Estimated by a model fitted to DFT

ML-predicted HSE06 gives the Cr–As complex (Cr_i–As_Ga) in GaN a complex binding energy for (As_Ga-Cr_i)^••• from As_Ga^•• + Cr_i^• (positive means attraction) of -0.76 eV.